ML estimates for real and hypothetical materials

tetragonal magnesium palladium silicide (Mg2PdSi2) in P4/mbm, no. 127, neutral Pd monovacancy (V_Pd), at the Pd-rich extreme by ML-DFT-r2SCAN → defect formation energy 2.29 eV
orthorhombic Li2MnGeO4 in Pmn21, no. 31, neutral O monovacancy (V_O), at the O-rich extreme by ML-r2SCAN+U → defect formation energy 4.37 eV